Estimated by a model fitted to DFT

| Formula | Case | Method | Diffusion barrier [eV] |
|---|---|---|---|
| rutile GeO2 | In(i) [+1] | ML-estimated r2SCAN | 0.71 |